- TiN(001) on layered boron nitride-type BN(0001): ML-r2SCAN+rVV10 with HSE06 band edges Schottky barrier height for electrons 1.50 eV